Rough figures, taken from calculations and perturbed at random

Crystal  Symmetry  System  Method  Remark  Result
monoclinic HfO2  P21/c  Ti on Hf's site next to interstitial F  approximate hybrid DFT (HSE06)  Ti_Hf–F_i can rearrange into a lower defect  (-/2-) thermodynamic transition level below the conduction band edge 1.24 eV
4H-SiC  P63mc  Ga on Si's site next to interstitial F  approximate hybrid DFT (HSE06)  at or just beyond a band edge in HSE06  (+/0) thermodynamic transition level above the valence band edge 0.65 eV